Machine-learning estimates for real and hypothetical materials

With ML-r2SCAN meta-GGA, we obtain for Ti6Pd5Al [Immm] a plasma frequency of 3.72 eV.
Calculations on ZrNi on top of Si(111) with ML-r2SCAN meta-GGA yield an interface energy of -0.52 J/m².
With ML-r2SCAN meta-GGA, we obtain for a crystalline WN gate electrode on amorphous ZrO₂, with 4.5 O/nm² at the interface (remark: a learned potential made the glass; this method failed a lab check) an effective work function of 4.56 eV.
Calculations on Hf₃MgCuO₈ [R3c] with ML-HSE06 hybrid DFT yield a static dielectric constant of 18.7.
Calculations on Mg₅NiAu₆(011) [Immm] with ML-r2SCAN meta-GGA yield a work function of 4.11 eV.
Calculations on Na₄Ti₅InTe₄P₆ [C2/m] with ML-r²SCAN+rVV10 yield a bulk modulus of 54 GPa.
With ML-r2SCAN meta-GGA, we obtain for BaLi₂ErVO₆ [P1̄] an electronic permittivity of 3.69.
With ML-r²SCAN with HSE06 band edges, we obtain for N on O's site in BaTeO3 [P21/m] (in the growth that favours it most) (remark: further charges may be stable) a formation energy with Fermi level in mid gap of 3.48 eV.
With ML-r2SCAN meta-GGA, we obtain for MgCu₂ on top of F-terminated diamond(111) an interface energy of -4.70 J/m².
Calculations on a PdTe₂(0001)/SrMg₂Bi₂(0001) stack with ML-r²SCAN+rVV10 (remark: this method failed a lab check) yield a work of separation of 0.65 J/m².
Calculations on Mg on top of 3C-SiC(001) with ML-r²SCAN with HSE06 band edges (remark: this method failed a lab check) yield an electron barrier of 0.35 eV.
With ML-r2SCAN meta-GGA, we obtain for Rb2CeTeO6 [Fm-3m] a shear modulus of 81 GPa.
With ML-r2SCAN meta-GGA, we obtain for the (01-18) surface of CuCoO2 [R-3m] a surface energy of 1.54 J/m².
Calculations on Ga8PBr7Cl8 [P-3m1] with ML-r²SCAN+rVV10 yield a hole mass of 4.7 m_e.
Calculations on Sc₃Fe₅Bi₂Te₅O₃₀ [P4₂nm] with ML-r2SCAN meta-GGA yield an electronic permittivity of 5.31.
Calculations on BaS2 [C2/c] with ML-r²SCAN and r²SCAN+rVV10 yield a static dielectric constant of 9.0.
Calculations on S at the As position (S(As)) in CdAs₂ (cadmium diarsenide) [P4₃2₁2] with ML-r²SCAN with HSE06 band edges (remark: further charges may be stable) yield a transition level above valence band (0/-1) of 1.28 eV.
With ML-r²SCAN+rVV10, we obtain for a-C₄₂Hf₂₈W₃₀ (density 1.772 g/cm³) (remark: a learned potential made the glass) a formation energy of -0.13 eV/atom.
Calculations on the Mg_Pt + Pt_Mg antisite pair in Cu3Au-type MgPt₃ (charge: 0) with ML-r2SCAN meta-GGA yield an energy to exchange two nearby atoms of 1.42 eV.
Calculations on NaCuPO₄ [I4̄] with ML-r2SCAN meta-GGA yield a shear modulus of 30.2 GPa.
Calculations on Ca-doped hcp-Co at 700 K with ML-r2SCAN meta-GGA yield a free energy of segregation to grain boundaries of -1.35 eV.
Calculations on the (102) surface of TiO₂ (titania) [P4₂/nmc] with an ML model of the study of adsorption in HSE06 (starting from r²SCAN's structures) yield an adsorption energy of F by HSE06 of 1.50 eV.
Calculations on the β-AlGaO₃–β-Al₀.₇₅In₀.₂₅GaO₃ heterointerface, pseudomorphic on β-Al₀.₇₅Ga₁.₂₅O₃(010) with an ML model of a dielectric-dependent hybrid with spin–orbit coupling (remark: this method failed a lab check) yield a hole barrier from the first layer into the second of -0.05 eV.
Calculations on Ti₅Si₃ on top of Cd₂SeTe(001) with ML-r2SCAN meta-GGA yield an interface energy of 0.30 J/m².